# Estimates from a network trained on simulations (not calculations)

amorphous Si58Bi32Ni10 oxide was studied in ML-r2SCAN+rVV10 (remark: a learned potential made the glass), where its volumetric mass density equals 4.9 g/cc. Within an ML model of a dielectric-dependent hybrid + SOC, the interface of KTa0.5Sb0.5O3 with Ba0.5Sr0.5TiO3 on a (001) KNbO3 substrate (remark: this method failed a lab check) is found to have a conduction-band edge of the second layer above that of the first layer of -1.0 eV. Within an ML model of a dielectric-dependent hybrid + SOC, the interface of SrSnO3 with K0.5Na0.5Ta0.25Nb0.75O3 on a (001) PbTiO3 substrate (remark: this method failed a lab check) is found to have a valence-band edge of the first layer above that of the second layer of -0.6 eV. Within ML-r2SCAN meta-GGA, the LaZn4/6H-SiC(000-1) interface is found to have a specific interfacial energy of 1.7 J m-2. The (221) surface of Ta3P in Pm-3n was studied in ML-r2SCAN meta-GGA, where its surface formation energy equals 2.4 J m-2. Within ML-r2SCAN meta-GGA, Cs7Sb7As2S26 in Pca21 is found to have a shear modulus of 7 GPa. Within ML-r2SCAN+rVV10, Ba2MgCl6 in P21/c (at 300 K) is found to have a κ_L (isotopically pure) of 0.8 W m⁻¹ K⁻¹. Within ML-r2SCAN+rVV10, orthorhombic Ac2NCl3 in Ibam, #72 is found to have a compression modulus of 51 GPa.